Machine-learning estimates, not calculations

monoclinic ZrO2, extra F atom between lattice sites adjacent to Ba at a site normally held by Zr by surrogate HSE06 (remark: shallow levels aren't counted) -> (0/-1) level measured from the valence band maximum 0.97 eV